Estimates for ideal, clean interfaces

Pnma Cr3C(001) on Cmcm TiSi2(010) was studied in ML-r2SCAN+rVV10, where its work of separation (WoS) equals 5.02 J/m^2.
Within ML-r2SCAN+rVV10, NbSe2(0001) (P63/mmc)/FeGa3(111) (P42/mnm) (remark: this method failed a lab check: work of separation) is found to have a work of separation (WoS) of 1.25 J/m^2.
Within ML-r2SCAN+rVV10, I4/mmm Bi2O2Se(103) on Fm-3m Rb2Te(110) is found to have a work of separation (WoS) of 0.51 J/m^2.
Within ML-r2SCAN+rVV10, MgB2(10-11) (P6/mmm)/YNi2(111) (Fd-3m) is found to have a work of separation (WoS) of 3.13 J/m^2.
P6/mmm NdGa2(10-12) on Pm-3m VIr3(100) was studied in ML-r2SCAN+rVV10, where its work of separation (WoS) equals 3.98 J/m^2.
Im-3m W(110) on F-43m CdSe(100) was studied in ML-r2SCAN+rVV10 (remark: this method failed a lab check: work of separation), where its work of separation (WoS) equals 2.33 J/m^2.
Within ML-r2SCAN+rVV10, SrMg(110) (Pm-3m)/TiN(100) (Fm-3m) is found to have a work of separation (WoS) of 1.24 J/m^2.
R-3 ZnTiO3(10-14) on Pnma P2O5(100) was studied in ML-r2SCAN+rVV10, where its work of separation (WoS) equals 0.55 J/m^2.
Within ML-r2SCAN+rVV10, Nb3S4(11-20) (P63/m)/Bi(01-12) (R-3m) is found to have a work of separation (WoS) of 0.61 J/m^2.
Within ML-r2SCAN+rVV10, BaAg5(0001) (P6/mmm)/Cr2AlC(0001) (P63/mmc) is found to have a work of separation (WoS) of 3 J/m^2.
Within ML-r2SCAN+rVV10, CaPtO3(110) (Cmcm)/AlN(11-20) (P63mc) is found to have a work of separation (WoS) of 2.47 J/m^2.
Within ML-r2SCAN+rVV10, MoSe2(0001) (P63/mmc)/K2HgO2(001) (I4/mmm) is found to have a work of separation (WoS) of 0.25 J/m^2.
Within ML-r2SCAN+rVV10, Cu3Au(110) (Pm-3m)/Sr3SnO(100) (Pm-3m) is found to have a work of separation (WoS) of 2.09 J/m^2.
Within ML-r2SCAN+rVV10, TiSi2(010) (Cmcm)/Lu(0001) (P63/mmc) is found to have a work of separation (WoS) of 3.76 J/m^2.
Within ML-r2SCAN+rVV10, ScAs(100) (Fm-3m)/MoN(10-10) (P63mc) is found to have a work of separation (WoS) of 2.05 J/m^2.
ZrS(001) (P4/nmm)/GaSb(110) (F-43m) was studied in ML-r2SCAN+rVV10 (remark: this method failed a lab check: work of separation), where its work of separation (WoS) equals 0.57 J/m^2.
Within ML-r2SCAN+rVV10, Cu3Au(110) (Pm-3m)/Cu2CdGeTe4(001) (I-42m) (remark: this method failed a lab check: work of separation) is found to have a work of separation (WoS) of 1.37 J/m^2.
Within ML-r2SCAN+rVV10, P4/mmm CuAu(101) on Ccce AuSn4(001) is found to have a work of separation (WoS) of 1.6 J/m^2.
Within ML-r2SCAN+rVV10, CdTe(100) (F-43m)/AlF3(10-14) (R-3c) is found to have a work of separation (WoS) of 0.45 J/m^2.
Within ML-r2SCAN+rVV10, Pt2Si3(0001) (P63/mmc)/TlF3(101) (Pnma) (remark: this method failed a lab check: work of separation) is found to have a work of separation (WoS) of 4.29 J/m^2.
Im-3m Fe(111) on P63/mmc Zr(0001) was studied in ML-r2SCAN+rVV10, where its work of separation (WoS) equals 4.5 J/m^2.
Within ML-r2SCAN+rVV10, R-3m RbLuO2(0001) on Fddd Ag2SO4(001) is found to have a work of separation (WoS) of 0.49 J/m^2.
Within ML-r2SCAN+rVV10, Fm-3m Pd(110) on P42/mnm GeO2(110) (remark: this method failed a lab check: work of separation) is found to have a work of separation (WoS) of 1.38 J/m^2.
Within ML-r2SCAN+rVV10, Zr(10-11) (P63/mmc)/PtSi(100) (Pnma) is found to have a work of separation (WoS) of 4.23 J/m^2.